Estimates from a network trained on simulations for materials that may not exist (not calculations).

[ML-r2SCAN meta-GGA] tetragonal Be3MgO4 (I-42m), T = 300 K: percent 4-phonon contribution to τ⁻¹ of heat-carrying phonons = 2.95
[ML-r2SCAN meta-GGA] monoclinic Na5PO6 (C2/m): r2SCAN gap without SOC = 3.26 eV